Estimated by a model fitted to DFT

compound	method	remark	interfacial work of separation [J/m²]
tetragonal NbP(001) on top of β′-TaRu(110)	ML-predicted r2SCAN+rVV10	-	5
fluorite ThO₂(111) on top of cubic ZnSe(111)A	ML-predicted r2SCAN+rVV10	-	0.9
fcc Co(111) on top of cubic KCl(110)	ML-predicted r2SCAN+rVV10	this method failed a lab check: work of separation	0.5
cubic Nb₃Pt(111) on top of cubic La(111)	ML-predicted r2SCAN+rVV10	-	3.3
cubic La(110) on top of tetragonal Zr₂Si(101)	ML-predicted r2SCAN+rVV10	-	2.6
Mg(0001) in contact with ZnGa₂O₄(001)	ML-predicted r2SCAN+rVV10	this method failed a lab check: a work of adhesion's change between two substrates	1.2
P63/mmc Pm(0001) on F-43m InAs(100)	ML-predicted r2SCAN+rVV10	this method failed a lab check: work of separation	2.3
orthorhombic Zr₃AlN(010) on top of tetragonal MoSi₂(001)	ML-predicted r2SCAN+rVV10	-	4.2
GaSe(0001) [P6₃/mmc] on top of wurtz-stannite Cu₂CdSiS₄(010)	ML-predicted r2SCAN+rVV10	-	0.3
monoclinic Ir₄Si₅(001) on top of cubic Co₂MnSi(110)	ML-predicted r2SCAN+rVV10	-	3.2
P6/mmm LaZn5(0001) on Fm-3m Na2Se(111)	ML-predicted r2SCAN+rVV10	this method failed a lab check: work of separation	0.7
tetragonal BaWO₄(101) on top of hexagonal WSe₂(0001)	ML-predicted r2SCAN+rVV10	-	0.3
marcasite-type NiSb₂(101) on top of rutile RuO₂(100)	ML-predicted r2SCAN+rVV10	-	1.3
Cr(110) in contact with ZrC(001)	ML-predicted r2SCAN+rVV10	this method has passed no lab check, and failed one on pairs that react	3.3
cubic Mo₃Ge(100) on top of hexagonal Re(101̄1)	ML-predicted r2SCAN+rVV10	-	5.3
face-centered cubic Ag(111) on top of CsCl-type TbZn(110)	ML-predicted r2SCAN+rVV10	-	2.2
Fm-3m AgBr(100) on I-42d SiO2(110)	ML-predicted r2SCAN+rVV10	-	0.7
CuAu(101) in contact with VB(101)	ML-predicted r2SCAN+rVV10	this method has passed no lab check, and failed one on pairs that react	3.1
cubic Ni₃Ge(100) on top of cubic LaRu₂(100)	ML-predicted r2SCAN+rVV10	-	4
P63/mmc TaS2(0001) on R-3 La4Ti3O12(0001)	ML-predicted r2SCAN+rVV10	this method failed a lab check: work of separation	0.6
Ba(110) in contact with Ca-terminated CaSnO₃(010)	ML-predicted r2SCAN+rVV10	this method failed a lab check: a work of adhesion's change between two substrates	1
trigonal TiSe₂(0001) on top of face-centered cubic Ag(111)	ML-predicted r2SCAN+rVV10	-	1.1
orthorhombic HfSi₂(010) on top of orthorhombic antiperovskite Sr₃SiO(010)	ML-predicted r2SCAN+rVV10	this method failed a lab check: work of separation	1.6
fluorite-type NiSi₂(111) on top of hexagonal CuS(0001)	ML-predicted r2SCAN+rVV10	-	2.1